Estimates, from a fitted model

ML-estimated bulk modulus B [GPa]
Zn₂Ge₀.₈₅Si₀.₁₅O₄, 120
La5Cu2O12, 126
Bi₂Te₁.₇₁₅S₀.₀₃₅Se₁.₁₉, 40.0
YNa3As2, 39.7
Sr₂BaCo₂Ga₄O₁₂, 110
Sb₄O₅ (#63), 31.4
KTiSi₂O₆, 91
NaZr₂Sb₃O₁₂, 149
La5CuPt2, 51
PrH3, 75
AgNb₄K₃As₂O₁₇, 74
AlInO₃, 210
BiCu₂O₄, 107
GdPd₃B₀.₃₉₆P₀.₀₄₄, 146
Fe₀.₈₆Co₀.₁₄, 160
LaAg₅ (#191), 80
Ho2Be4Si2H8O15, 102
Er₂O₂Se₀.₉S₀.₁, 120
POCl, 9.6
TmCoIn₅, 79
Bi₄AgI₃O₁₄, 57
Tb₂ReC₂ (#62), 142
LaCo₄, 104
Mn₀.₆Sn₁.₈Si₀.₂As₂, 45.4